Properties predicted by machine learning for possibly hypothetical materials (not calculations).

According to ML-r2SCAN, LaGaWO₆ (P3̄1c) has a direction-averaged phonon thermal conductivity of the isotopically pure crystal at 300 K from the Boltzmann transport equation with r2SCAN of 3.01 W/m·K. At the ML-r2SCAN level, Mg2Sc3AlS8 (R-3m) (at 300 K) shows a lattice contribution to thermal conductivity in the isotopically pure limit of 8.5 W/m·K. According to ML-r2SCAN, PbLaCuS₃ (Pnma) has a direction-averaged phonon thermal conductivity of the isotopically pure crystal at 300 K from the Boltzmann transport equation with r2SCAN of 0.80 W/m·K. At the ML-r2SCAN+rVV10 level, Ag₂PtAs₄Se₈ (P1̄) (temperature: 300) shows a direction-averaged phonon thermal conductivity of the isotopically pure crystal at 300 K from the Boltzmann transport equation with r2SCAN of 0.69 W/m·K. According to ML-r2SCAN, InAlS₃ (Cc) has a direction-averaged phonon thermal conductivity of the isotopically pure crystal at 300 K from the Boltzmann transport equation with r2SCAN of 4.2 W/m·K. At the ML-r2SCAN level, Zr4OsCl4 (C2/c) (at 300 K) shows a lattice contribution to thermal conductivity in the isotopically pure limit of 3.10 W/m·K. According to ML-r2SCAN, Cu2CdGeTe2S2 (Fmm2) (at 300 K) has a lattice contribution to thermal conductivity in the isotopically pure limit of 3.24 W/m·K. According to ML-r2SCAN, Sr₆Zr₃Pb₃Se₁₀O₅ (P1̄) (temperature: 300) has a direction-averaged phonon thermal conductivity of the isotopically pure crystal at 300 K from the Boltzmann transport equation with r2SCAN of 0.95 W/m·K.